Formula	Space group	Case	Method	Result
Cs2SeBr4Cl2	I4/mmm	-	ML-r2SCAN+rVV10 shifted to the HSE06 gap	absorption threshold for vertical transitions at α = 1 μm⁻¹ 2.9 eV
Ba2Pt2Zn3	C2/m	-	ML-r²SCAN	12 component of the elastic stiffness tensor in Voigt notation 43 GPa
SbTaO4	Pnna	v_Ta^×, Ta-rich growth conditions	ML-r²SCAN	net magnetic moment change Δμ 1.2 μ_B
ScTiCu4Au2	I4_1/amd	-	ML-r²SCAN	ρλ product along the best axis 14 ×10⁻¹⁶ Ω m²